a-S₈₇Te₁₃
functional: ML-r2SCAN+D3
remark: a learned potential made the glass
ΔEf: 0.1 eV atom⁻¹

a-Te₀.₉₄Ta₀.₀₆O₁.₁N₀.₆₂
functional: ML-r²SCAN
remark: a learned potential made the glass
ΔEf: -1.1 eV atom⁻¹

a-Se₄₂P₂₄Sb₁₇Si₁₂S₅
functional: ML-r2SCAN+D3
remark: a learned potential made the glass
ΔEf: -0.2 eV atom⁻¹

a-S₆₇As₁₉Te₁₄
functional: ML-r2SCAN+D3
remark: a learned potential made the glass
ΔEf: 0.0 eV atom⁻¹